Machine-learning estimates, not calculations

- HfSiO4 (I41/amd), interstitial Cd atoms [+2], zircon-type: ML-predicted r2SCAN migration barrier 0.14 eV
- Cu2O, Zr atom at an interstitial site in charge state +1, cuprite: estimated HSE06 hopping barrier for long-range diffusion 1.02 eV
- AlAs (F-43m), bromine migration by the interstitial mechanism, zinc-blende, charge -1: ML-predicted r2SCAN migration enthalpy 1.11 eV
- Al2O3 (C2/m), Mo migration by the interstitial mechanism, θ-phase, charge +6: ML-r2SCAN diffusion barrier 2.5 eV
- zinc-blende GaP, interstitial Au atom with charge +1: surrogate r2SCAN activation energy for migration 0.51 eV
- AlN, +1 state of the Ni interstitial, wurtzite: ML-predicted r2SCAN migration barrier 1.04 eV
- 4H-SiC, substitutional As on the C sublattice diffusing with a C vacancy in the -1 charge state: surrogate HSE06 migration barrier 3.97 eV
- ZnTe (F-43m), interstitial Pd diffusion, zinc-blende, charge +1: ML-estimated HSE06 long-range migration barrier 0.29 eV
- HfO2 (P21/c), diffusing Si interstitials [0], monoclinic: estimated HSE06 migration barrier 2.15 eV
- BeO, Ti_Be with a neighbouring V_Be, q = 0, wurtzite: ML-estimated r2SCAN migration barrier 2.31 eV
- ZrSiO4 (I41/amd), Ni migration by the interstitial mechanism, zircon-type, charge +1: surrogate r2SCAN migration barrier 0.37 eV
- CdTe (F-43m), Cu migration by the interstitial mechanism, zinc-blende, charge 0: estimated HSE06 migration barrier 0.36 eV
- bixbyite Sc2O3, Cu on interstitial sites [+1]: ML-predicted r2SCAN diffusion barrier 0.83 eV
- ZnO, Y substituting Zn and migrating via a Zn vacancy in charge state -1, wurtzite: surrogate HSE06 migration enthalpy 1.32 eV
- ZrO2, Ni_Zr bound to a nearest-neighbour Zr vacancy carrying total charge -2, monoclinic: ML-predicted r2SCAN migration barrier 3.04 eV
- InP (F-43m), interstitial W diffusion, zinc-blende, charge 0: ML-predicted r2SCAN activation energy for migration 1.1 eV
- BN (P63/mmc), vacancy-assisted Br on N sites (with V_N) carrying total charge +3, hexagonal: estimated r2SCAN migration barrier 5.23 eV
- TiN (Fm-3m), vacancy-assisted Nb on N sites (with V_N), rock-salt: ML-predicted r2SCAN hopping barrier for long-range diffusion 3.77 eV
- Ge, P_Ge + V_Ge complex in the +1 charge state, diamond-cubic: ML-estimated HSE06 migration barrier 1.47 eV
- silicon, interstitial As in charge state +3: estimated r2SCAN energy barrier for diffusion (excluding formation) 1.32 eV
- HfZrO4 (Pc), diffusing Mn interstitials [+2], ordered ferroelectric: ML-estimated HSE06 diffusion barrier 2.49 eV
- GaN (P63mc), +1 state of interstitial As atoms, wurtzite: surrogate r2SCAN energy barrier for diffusion (excluding formation) 0.96 eV
- YOF, 0 state of interstitial Pd atoms, rhombohedral: estimated r2SCAN migration energy 1.3 eV
- Y2O3 (Ia-3), diffusing Ti interstitials in charge state +1, bixbyite: ML-estimated r2SCAN migration energy 1.95 eV
- InGaZnO4, P interstitial, q = +1, ordered crystalline: estimated HSE06 energy barrier for diffusion (excluding formation) 1.14 eV